# ML estimates

With ML-DFT (r2SCAN), we obtain for the neutral Zn vacancy (V<sub>Zn</sub>) in BaLa<sub>2</sub>S<sub>5</sub>Zn (I4/mcm) (μ_Zn at the Zn-rich limit) a defect formation energy of 3.48 eV. With ML-DFT (r2SCAN), we obtain for the neutral Lu vacancy (V<sub>Lu</sub>) in LuN<sub>6</sub>Sc<sub>5</sub> (C2/m) (μ_Lu at the Lu-rich limit) a defect formation energy of 8.87 eV. Calculations on a neutral Cd vacancy in CdAl2S4 (Pc) (Cd-rich) with ML-DFT (r2SCAN) yield a defect formation energy of 4.21 eV. With ML-DFT (r2SCAN), we obtain for a neutral O vacancy in PtZr15O32 (P1) (O-rich) a defect formation energy of 3.07 eV. Calculations on a neutral O vacancy in Sr7Os4O19 (C2/m) (O-rich) with ML-DFT (r2SCAN) yield a defect formation energy of 2.01 eV. With ML-DFT (r2SCAN), we obtain for the neutral Mg vacancy (V<sub>Mg</sub>) in CaMg<sub>14</sub>Se<sub>16</sub>Zn (P4/mmm) (μ_Mg at the Mg-rich limit) a defect formation energy of 4.24 eV. Calculations on the neutral O vacancy (Vac<sub>O</sub>) in O<sub>16</sub>Sc<sub>4</sub>TaV<sub>3</sub> (R-3m) (μ_O at the O-rich limit) with ML-r²SCAN+U yield a defect formation energy of 4.71 eV. Calculations on the neutral Pd vacancy (V<sub>Pd</sub>) in Ni<sub>7</sub>PdS<sub>16</sub> (R-3) (μ_Pd at the Pd-rich limit) with ML-DFT (r2SCAN) yield a defect formation energy of 1.67 eV.